Estimated by a model fitted to DFT

{"compound": "rutile SnO2", "system": "nearest-neighbour configuration of P at a site normally held by Sn and N substituting for O", "method": "ML-HSE06", "remark": "shallow levels aren't counted", "transition level above valence band (+3/+1) [eV]": 0.87}
{"compound": "β-Ga2O3", "system": "complex of a B atom occupying a Ga site and Ca at a Ga site", "method": "estimated HSE06", "remark": "shallow levels aren't counted", "transition level above valence band (0/-1) [eV]": 1.26}
{"compound": "α-Al2O3", "system": "Nb_Al-P_Al complex", "method": "estimated HSE06", "remark": "shallow levels aren't counted", "transition level above valence band (-1/-2) [eV]": 5.93}
{"compound": "zinc-blende ZnS", "space_group": "F-43m", "system": "Ge_Zn substitutional defect with a single Ge atom replacing Zn as its nearest neighbour", "method": "ML-HSE06", "remark": "shallow levels aren't counted", "transition level above valence band (+4/+2) [eV]": 0.75}
{"compound": "rutile GeO2", "system": "vacancy of Ge next to interstitial C", "method": "surrogate HSE06", "remark": "shallow levels aren't counted", "transition level above valence band (0/-1) [eV]": 1.72}
{"compound": "periclase (MgO)", "system": "1NN complex of one Sn atom in place of a host Mg atom with the Be-on-Mg substitution", "method": "ML-predicted HSE06", "remark": "shallow levels aren't counted", "ε(-1/-2) referenced to the valence band edge [eV]": 6.33}
{"compound": "wurtzite AlN", "system": "nearest-neighbor pair of a N atom at an interstitial site and an Ag_Al substitution", "method": "surrogate HSE06", "remark": "shallow levels aren't counted", "ε(-2/-3) referenced to the valence band edge [eV]": 4.14}
{"compound": "monoclinic HfO2", "system": "Se_O-Si_Hf pair", "method": "ML-HSE06", "remark": "shallow levels aren't counted", "ε(+6/+4) above the valence band maximum [eV]": 0.68}
{"compound": "4H-SiC", "system": "Ti in place of one Si atom next to an extra, interstitial Fe atom", "method": "ML-estimated HSE06", "remark": "shallow levels aren't counted", "0/-1 charge-state transition energy above the VBM [eV]": 2.92}
{"compound": "bulk hexagonal BN", "system": "C at a site normally held by N directly beside Mg occupying one B site", "method": "ML-estimated HSE06", "remark": "shallow levels aren't counted", "ε(0/-1) above the valence band maximum [eV]": 2.9}
{"compound": "α-quartz SiO2", "system": "nearest-neighbor pair of a Li atom at an interstitial site and a V_O vacancy", "method": "ML-predicted HSE06", "remark": "shallow levels aren't counted", "ε(+3/+1) above the valence band maximum [eV]": 1.69}
{"compound": "HfZrO4", "space_group": "Pc", "system": "C occupying one Zr site directly beside the Li_Zr substitutional defect, an ordered alloy", "method": "surrogate HSE06", "remark": "shallow levels aren't counted", "ε(-5/-7) referenced to the valence band edge [eV]": 5.42}
{"compound": "rhombohedral LaAlO3", "system": "As substituting for O immediately neighbouring the La monovacancy", "method": "estimated HSE06", "remark": "shallow levels aren't counted", "transition level for -2/-3 relative to the VBM [eV]": 2.98}
{"compound": "zinc-blende GaP", "space_group": "F-43m", "system": "Na_Ga-Si_P complex", "method": "ML-estimated HSE06", "remark": "shallow levels aren't counted", "-2/-3 level relative to the VBM [eV]": 1.51}
{"compound": "diamond-cubic Ge", "space_group": "Fd-3m", "system": "Si_Ge-Cr_i pair", "method": "surrogate HSE06", "remark": "shallow levels aren't counted", "thermodynamic +1/0 level above the valence band [eV]": 0.7}
{"compound": "zinc-blende InP", "space_group": "F-43m", "system": "S on the P sublattice in the first coordination shell of the C interstitial", "method": "ML-HSE06", "remark": "shallow levels aren't counted", "E(+2/+1) − E_VBM [eV]": 0.07}
{"compound": "cubic CeO2", "system": "substitutional N on the O site and Te at a site normally held by O on neighbouring sites", "method": "estimated HSE06", "remark": "shallow levels aren't counted", "transition level for +5/+3 relative to the VBM [eV]": 1.38}
{"compound": "silicon", "system": "nearest-neighbor pair of beryllium replacing a silicon atom and substitutional gold on the silicon sublattice", "method": "estimated HSE06", "remark": "shallow levels aren't counted", "transition level above valence band (+1/0) [eV]": 0.04}
{"compound": "2H-MoS2", "space_group": "P63/mmc", "system": "As_S-Li_Mo complex", "method": "ML-estimated HSE06", "remark": "shallow levels aren't counted", "(-1/-2) level measured from the valence band maximum [eV]": 0.95}
{"compound": "cubic Sc2O3", "space_group": "Ia-3", "system": "In at a site normally held by Sc immediately neighbouring an extra H atom between lattice sites", "method": "ML-HSE06", "remark": "shallow levels aren't counted", "ε(+1/-1) referenced to the valence band edge [eV]": 3.77}
{"compound": "sinoite (Si2N2O)", "system": "one Be atom in place of a host Si atom in the first coordination shell of substitutional Cl on the N site", "method": "estimated HSE06", "remark": "shallow levels aren't counted", "+1/0 charge-state transition energy above the VBM [eV]": 0.91}
{"compound": "alpha-GaN", "system": "interstitial H atom next to the Ti_Ga substitutional defect", "method": "surrogate HSE06", "remark": "shallow levels aren't counted", "+2/0 level relative to the VBM [eV]": 2.05}
{"compound": "zinc-blende ZnSe", "system": "C substituting for Se next to the Na_Zn substitutional defect", "method": "estimated HSE06", "remark": "shallow levels aren't counted", "energy of the +1/-1 transition above the valence band top [eV]": 0.53}
{"compound": "cubic diamond (C)", "system": "Au_C-B_C pair", "method": "ML-HSE06", "remark": "shallow levels aren't counted", "ε(0/-1) − E_V [eV]": 2.17}